Calculated results with some random noise added

crystal; space group; case; method; remark; result
alpha-quartz SiO2; P3221; interstitial F next to interstitial F; approximate HSE06; the host may rearrange around F_i–F_i(0); 0/-2 ionization level above the VBM 3.27 eV
bulk 2H-MoS2; -; complex of Ti on the Mo sublattice and O at a site normally held by S at nearest-neighbour separation; approximate HSE06; -; binding energy of the pair in charge state 0 0.29 eV